Estimated by a model fitted to DFT

{"compound": "MgO", "space_group": "Fm-3m, No. 225", "system": "complex of carbon on the magnesium site and silver on the magnesium site", "method": "ML-predicted HSE06", "remark": "shallow levels aren't counted", "transition level below conduction band (-2/-3) [eV]": 0.64}